These calculated values have been blurred a little, so none is exact.

At the approximate HSE06 hybrid DFT level, the binding energy for neutral pair from neutral constituents (positive = bound) for the Be_{Ga}–Liᵢ pair in wurtzite gallium nitride is 3.8 eV.
Here the n-SBH change for substitutional Al on Si site 4 (6 Ti and 2 Si neighbors) in the film of the amorphous Ti₀.₅₀Si₀.₅₀/Si contact (sample 15) is given by approximate HSE06+SOC as about -0.3 eV.
Approximate HSE06 hybrid DFT predicts the interface segregation energy with respect to a bulk-like site in Si₀.₇₅Ge₀.₂₅ for As_Ge or As_Si at the interface between Si and the Si₀.₇₅Ge₀.₂₅(001) substrate (1.66×10¹⁴ per cm²) (remark: the alloy is an ordered stand-in) to be -0.05 eV.
Within the approximate r2SCAN+rVV10 with HSE06 band edges approximation, the electron barrier from the bottom layer into the top layer for antimonene/BiOBr bilayer (remark: unreliable, as it has next to no gap) takes the value 0.96 eV.
[approximate r2SCAN+rVV10 with HSE06 band edges] The hole barrier from the bottom layer into the top layer for CaFI/MoSe₂ bilayer (remark: this method failed a lab check: barrier for holes) is about 1.75 eV.
At the approximate HSE06 hybrid DFT level, the three-dimensional migration energy for oxygen diffusing interstitially in zinc-blende ZnTe (F4̄3m, -2 charge state) is about 1.85 eV.
Note that the approximate HSE06 hybrid DFT binding energy for C_{Ga}⁺¹ + Hᵢ⁺¹ ⇌ (C_{Ga}–Hᵢ)⁺² (positive = bound) for the C_{Ga}–Hᵢ pair in wurtzite gallium nitride is 1.54 eV.
For a system consisting of Cu migration by the vacancy mechanism in Ni (Fm-3m, fcc, on Ni's site, paired with a vacancy of Ni), the approximate r2SCAN meta-GGA dopant–vacancy binding energy (positive for a bound pair) is about 0.0 eV.
This section concerns LaOCl/PbBi₂Te₄ bilayer (remark: this method failed a lab check: barrier for holes), whose hole barrier from the bottom layer into the top layer in approximate r2SCAN+rVV10 with HSE06 band edges is about 2.2 eV.
Using approximate HSE06+SOC, we find that the E_seg relative to the bulk for substitutional Sb on Si site 1 (1 Ni and 3 Si neighbors) in layer 1 of the a-Ni₀.₅₀Si₀.₅₀/Si interface (sample 4) is -1.03 eV.
The impurity energy at the interface relative to the Si interior obtained with approximate r2SCAN meta-GGA for Zn_Si at the GaP/Si(001) heterointerface (0.84×10¹⁴ per cm²) is -1.3 eV.
The metastable trap depth Ec − Et (−1/−2) that approximate HSE06 hybrid DFT assigns to the Hf_{La}–V_{La} pair in hexagonal lanthanum oxide is 4.34 eV.
The binding energy for Sr_{La}⁻¹ + Hᵢ⁺¹ ⇌ (Sr_{La}–Hᵢ)⁰ (positive = bound) obtained with approximate PBE0 for Sr on La's site next to interstitial H in rhombohedral LaAlO3 (R-3c) is -0.05 eV.
